Approximate values from a learned model for real and hypothetical materials:

## Ba3MgV4O14 in P1
ML-r2SCAN+U+rVV10 results
estimated bandgap: 3.66 eV

## hexagonal GaN(10-10) grown on zinc-blende ZnTe(110)
ML-r2SCAN+rVV10 with HSE06 band edges results
valence band lineup (film measured from the substrate): -1.39 eV

## CaNiCo2O6 in P6_3/m, #176
ML-r2SCAN results
shear modulus: 65 GPa

## PdBiNpO6 in P-31c, neutral Pd vacancy, Pd-rich
ML-r2SCAN results
E_form: 3.38 eV

## a-B–La–Si–O (20.7 at.% B, 9.6 at.% La, 8.1 at.% Si and 61.6 at.% O)
ML-r2SCAN+rVV10 results
remark: a learned potential made the glass
Young's modulus E: 59 GPa

## Sr4CaMgF12 in P2, #3
ML-HSE06 results
ε_∞: 2.10

## BiSbTe3 in P-1, at 300 K
ML-r2SCAN+rVV10 results
isotopically pure lattice thermal conductivity: 0.82 W/(m·K)

## LaHfNbN3 in P2_1/m, #11
ML-r2SCAN results
room-temperature resistivity: 88 μΩ-cm

## a-Si–K–O (32.1 at.% Si, 2.4 at.% K and 65.5 at.% O)
ML-r2SCAN+rVV10 results
remark: a learned potential made the glass
material density: 2.23 g/cm^3

## K3AuO in Pm-3m, (210) surface, from the bulk band edges
ML-r2SCAN+rVV10 results
ionisation energy: 2.55 eV

## Sr2Zn2Ga3 in P-3m1, #164
ML-r2SCAN results
plasma frequency: 4.08 eV

## Sc3GaTe2Ru2S8 in Cmc21
ML-r2SCAN results
hole effective mass m_h*: 1.42 m_0

## MgMn3Ru3S4 in Imma, #74
ML-r2SCAN results
plasma frequency: 1.98 eV

## Fm-3m Cu(110) on Pnnm CaCl2(010)
ML-r2SCAN+rVV10 with HSE06 band edges results
remark: this method failed a lab check
φ_Bn: 2.94 eV

## Pb3O4(110) surface in P4_2/mbc, #135
ML-r2SCAN results
ionisation energy: 5.08 eV

## Na2HgSiS4 in I-4
ML-r2SCAN results
compression modulus: 34.9 GPa

## Mo(100)–1L WSi2N4 interface
ML-r2SCAN+rVV10 with HSE06 band edges results
remark: this method failed a lab check
φ_Bn: 0.28 eV

## MnV3CdO8 in Pc
ML-r2SCAN+U results
compression modulus: 135 GPa

## CaScAlGeO6 in Pc, #7
ML-HSE06 results
ε_∞: 3.74

## LaSi2 contact to AlSb(001)
ML-r2SCAN results
interfacial energy: -0.06 J m⁻²

## CaBePF in R-3m, #166, carriers: holes
ML-HSE06 with spin-orbit coupling where it matters, averaged at 300 K, over all directions results
direction-averaged hole mass from HSE06: 0.58 m_0

## MoIr contact to BeTe(001)
ML-r2SCAN with HSE06 band edges results
remark: this method failed a lab check
φ_Bn: 2.19 eV

## Bi2Ge3O9 in Pc, #7
ML-r2SCAN results
α_V/3 at room temperature: 5.6 ppm/°C

## In2AsF in P4/mmm, #123
ML-PBEsol results
room-temperature resistivity: 24.7 μΩ-cm